A fitted model's guesses for known or invented materials (not simulated directly).

crystal & space group & case & method & remark & result \\
\hline
silver chromium diselenide (AgCrSe2) & P63/mmc & selenium self-interstitial (Se_i) & ML-r2SCAN+rVV10 with HSE06 band edges & further charges may be stable & transition level above valence band (+1/0) 0.31 eV \\
Ba(110) on ZrN(110) (rock salt structure) & - & - & ML-r2SCAN+rVV10 & this method failed a lab check & work of separation 2.05 J/m² \\
Sr3BPS7 & Pnma & (102) surface, from the bulk band edges & ML-HSE06 & - & ionization potential 5.82 eV \\
zinc antimony nitride (Zn2SbN3) & Cmc21 & (010) surface & ML-RPBE & - & adsorption energy of C by RPBE 3.46 eV \\
Er2Pt on Ge(111) & - & - & ML-r2SCAN with HSE06 band edges & this method failed a lab check; 4f levels left out & electron barrier 0.37 eV \\
Nb2NiSe4 & P-3m1 & (0001) surface & ML-r2SCAN+rVV10 & - & work function 5.62 eV \\
Hf3ZrNi2Pd2 & P4/mmm & - & ML-r2SCAN & - & plasma frequency 4.61 eV \\
SrSiS3 & C2/c & - & ML-r2SCANh & - & electronic permittivity 4.14 \\
melt-quenched amorphous Hf17.8Sc11.9Al9.3Zr3.4O24.2N33.4 & - & - & ML-r2SCAN & a learned potential made the glass & static dielectric constant 22.1 \\
Sc12Ni6Cu & Im-3 & - & ML-r2SCAN & - & formation energy -0.30 eV per atom \\
a-Ge0.7Zr0.3O2–SiGe interface & - & - & ML-r2SCAN with hybrid band edges & a learned potential made the glass; this method failed a lab check & electron barrier 1.25 eV \\
Na5VS4F2 & Amm2 & - & ML-HSE06 & - & electronic permittivity 3.50 \\
CuPd(110) coating on LaAlO3(10−14) & - & - & ML-r2SCAN+rVV10 with HSE06 band edges & - & electron barrier 1.97 eV \\
melt-quenched amorphous Se-Ga-Te-Si-Sb (40 at.% Ga, 9 at.% Te, 4 at.% Si and 4 at.% Sb, balance Se) & - & - & an ML model of a learned potential & - & density 4.65 g/cm³ \\
NbMnAs & P42/nnm & - & ML-r2SCAN & - & bulk modulus 138 GPa \\
protactinium pentafluoride (PaF5) & Cm & - & ML-r2SCAN+rVV10 & - & mean electron effective mass 30 electron masses \\